compound; symmetry; system; theory; remark; result
I4/mcm Ta2Ni(211) on C2/c Nb2O5(100); -; -; ML-r²SCAN+rVV10 with HSE06 band edges; this method failed a lab check; electron barrier 0.33 eV
amorphous B59Al31Sr10 oxide; -; -; ML-r²SCAN+rVV10; a learned potential made the glass; formation energy -2.85 eV/atom
amorphous Al₂O₃ with a Mo₃Mg metal gate; -; -; ML-DFT (r2SCAN); a learned potential made the glass; unrelaxed work of separation 1.86 J/m²
HgCuNi₂F₈; Cmmm; -; ML-r²SCAN+U; -; predicted band gap 1.89 eV
(110) ScCoRu surface; Imma; -; ML-DFT (r2SCAN); -; surface energy 2.24 J/m²
TiIr on AlN(0001); -; -; ML-r²SCAN with HSE06 band edges; this method failed a lab check; electron barrier 2.88 eV
C₁₄H₈AgN₅; Cmcm; -; ML-HSE06, on the structure from r²SCAN; -; electronic permittivity in HSE06 3.08
BaAu2SiS4; I222; (010) surface, from the bulk band edges; ML-r²SCAN+rVV10; -; ionization energy 5.33 eV
CsAuCl₃(001)/CaSO₄(010); -; -; ML-r²SCAN+rVV10 with HSE06 band edges; -; valence offset (film less substrate) 2.84 eV
La₄N₃O; P6₃/mmc; -; ML-DFT (r2SCAN); -; phonon-limited resistivity at 300 K 69 μΩ cm
Ca2ZnSi2O7; P-421m; (100) surface, from the bulk band edges; ML-hybrid DFT (HSE06); -; ionization energy 8.26 eV
SrSc₂Te₄; Pnma; Sr_Sc center; ML-DD-RSH-CAM; further charges may be stable; transition level above valence band (0/-1) 0.00 eV
bilayer NbS2I2; -; -; ML-r²SCAN+rVV10; this method failed a lab check; work of separation 0.225 J/m²
NbFeB; Cmcm; -; ML-DFT (r2SCAN); -; phonon-limited resistivity at 300 K 31.6 μΩ cm
amorphous Nb48Co29Zn16Si7 oxide; -; -; ML-r²SCAN with HSE06's shift; "a learned potential made the glass; this method failed a lab check"; predicted Tauc gap 4.15 eV
GaHfSe3; R3m; -; ML-r²SCAN+rVV10; -; predicted band gap 0.00 eV
KBePO4; Pna21; N on O's site; ML-r²SCAN with HSE06 band edges; further charges may be stable; transition level above valence band (0/-1) 3.19 eV
In₀.₁₂₅Al₀.₃₁₂₅Ga₀.₅₆₂₅Sb/AlSb, strained to In₀.₇₅Al₀.₂₅As (001); -; -; ML-HSE06 + spin-orbit coupling; this method failed a lab check; electron barrier from the first layer into the second -0.01 eV
SnS monolayer/Re(0001) interface; -; -; ML-r²SCAN+rVV10 with HSE06 band edges; this method failed a lab check; electron barrier 0.91 eV
Si(CO₃)₂; P2₁/c; N_O center; ML-r²SCAN with HSE06 band edges; further charges may be stable; transition level above valence band (0/-1) 3.36 eV
glassy S₀.₇₂Ge₀.₁₆Sb₀.₁₂; -; -; an ML model of a learned potential; -; density 2.85 g/cm³
Ce₁₀Ta₄Mo₂O₂₇; C2/m; -; ML-r²SCAN+U; -; electron effective mass 4.7 electron masses
(110) Cs₄Zn₂Sn₃Te₈S surface; Cc; from the bulk band edges; ML-hybrid DFT (HSE06); -; ionization energy 4.75 eV
Sr(111) on top of BaO(001) (rock salt type); -; -; ML-r²SCAN+rVV10; this method failed a lab check; work of separation 0.52 J/m²
Ca(001) on top of La₂O₃(0001) (A-type sesquioxide type); -; -; ML-r²SCAN+rVV10; this method failed a lab check; work of separation 0.79 J/m²
Mo₂SiO₆; Fddd; -; ML-DFT (r2SCAN); -; formation energy -2.29 eV per atom
Sc₂WO₆; C2/c; -; ML-DFT (r2SCAN); -; electron effective mass 4.6 electron masses
ferroelectric orthorhombic HfO₂(210) with a MoP(101̄0) overlayer; -; -; ML-r²SCAN+rVV10 with HSE06 band edges; this method failed a lab check; electron barrier 2.47 eV
Zr₃Si(110)/SrZrN₂(101̄4) interface; -; -; ML-r²SCAN+rVV10; this method failed a lab check; work of separation 2.33 J/m²
Li on InAlAs2(001); -; -; ML-DFT (r2SCAN); -; interface energy -2.54 J/m²
glassy Se₀.₄₃As₀.₃₆Te₀.₂₁; -; -; ML-hybrid DFT (HSE06); a learned potential made the glass; predicted gap without tail states 1.82 eV
K(110) on NaCl(001) (rock salt structure); -; -; ML-r²SCAN+rVV10 with HSE06 band edges; -; electron barrier 0.93 eV